# Neural-network predictions for materials that may not exist

ML-RPBE run on triclinic CoPd7(001) (space group #1) finished: Ead of H using RPBE = -0.36 eV
ML-RPBE run on orthorhombic Zr4BN(101) (space group #74) finished: Ead of N using RPBE = -2.82 eV
an ML model of the study of adsorption in HSE06+D4 (starting from r²SCAN's structures) run on hexagonal rhenium monocarbide(10-10) (space group #187) finished: H* adsorption energy ΔE_ads (hybrid DFT, HSE06+D4) = -1.53 eV
ML-RPBE run on Y3Ir2 (space group R-3), (01-12) surface finished: Ead of H using RPBE = -0.70 eV
an ML model of the study of adsorption in HSE06 (starting from r²SCAN+rVV10's structures) run on rhombohedral MnFe3Si4(10-11) (space group #146) finished: hybrid-DFT (HSE06) adsorption energy for *O = -0.42 eV
ML-r²SCAN run on orthorhombic Ca2Ru3(010) (space group #64) finished: r²SCAN adsorption energy of H = -0.77 eV
an ML model of the study of adsorption in HSE06 (starting from r²SCAN's structures) run on Ru3Ni (space group P63/mmc), (20-21) surface finished: hybrid-DFT (HSE06) adsorption energy for *F = -0.49 eV
ML-RPBE run on orthorhombic Ga5Cu(010) (space group #65) finished: ΔE_OH* (RPBE) = 0.21 eV
ML-r²SCAN run on cubic Cu3Zn(110) (space group #225) finished: r²SCAN adsorption energy of H = -0.27 eV
ML-RPBE run on tetragonal Mg4Rh3Pt(110) (space group #139) finished: ΔE_HCOO* (RPBE) = -1.85 eV
ML-r²SCAN run on V4Co4Si7 (space group I4/mmm), (001) surface finished: *OH adsorption energy ΔE from r2SCAN = -0.92 eV
ML-r²SCAN run on tetragonal AuSbN2(102) (space group #122) finished: r²SCAN adsorption energy of C = 3.37 eV
ML-BEEF-vdW, on RPBE's structures run on monoclinic K3AsSe2S2(101) (space group #5) finished: BEEF-vdW adsorption energy of OH = 0.50 eV
an ML model of the study of adsorption in HSE06+D4 (starting from r²SCAN's structures) run on Mn5AlReSi12O5 (space group Fmm2), (001) surface finished: Cl* adsorption energy ΔE_ads (hybrid DFT, HSE06+D4) = -1.24 eV
ML-BEEF-vdW, on RPBE's structures run on orthorhombic Ta3NiB7(101) (space group #63) finished: energy of adsorption Ead of nitrogen at the BEEF-vdW level = -1.05 eV
ML-r²SCAN run on rhombohedral Sc4Rh2Au(10-14) (space group #166) finished: *CO adsorption energy ΔE from r2SCAN = -2.37 eV